Values estimated by a neural network for real and hypothetical materials:

Q: What does ML-DFT (r2SCAN) give for Pt2IrO6(010) surface (Pmn2_1)?
A: The work function Φ is 6.8 eV.

Task: estimate the ML-DFT (r2SCAN) result for TaVGe2(104) surface (P4/mmm).
Answer: work function Φ 4.4 eV

Q: What does ML-DFT (r2SCAN) give for LuPdSn(0001) surface (P-62m)?
A: The work function Φ is 3.7 eV.

Q: What does ML-DFT (r2SCAN) give for Ni2IrSn3(101) surface (Pcca)?
A: The work function Φ is 4.5 eV.

Task: estimate the ML-r2SCAN+rVV10 result for Cu11Ag9(010) surface (Cm).
Answer: work function Φ 4.5 eV

Q: What does ML-DFT (r2SCAN) give for the (001) surface of Sr2InSnN (P21/m)?
A: The work function Φ is 2.4 eV.

Q: What does ML-DFT (r2SCAN) give for Si3Te5(10-10) surface (P-3m1)?
A: The work function Φ is 4.8 eV.

Task: estimate the ML-DFT (r2SCAN) result for Ag3Au3In(10-10) surface (P6_3/m).
Answer: work function Φ 4.6 eV

Q: What does ML-DFT (r2SCAN) give for the (010) surface of Ca3Pd3Ag (Cmcm)?
A: The work function Φ is 2.7 eV.

Q: What does ML-DFT (r2SCAN) give for Mn3Al4Re2W13(01-12) surface (R3m)?
A: The work function Φ is 4.5 eV.

Task: estimate the ML-DFT (r2SCAN) result for Sr3Ca9ZrGaRh2(100) surface (P-4m2).
Answer: work function Φ 2.7 eV

Q: What does ML-DFT (r2SCAN) give for MoRhFe2(110) surface (Fm-3m)?
A: The work function Φ is 4.6 eV.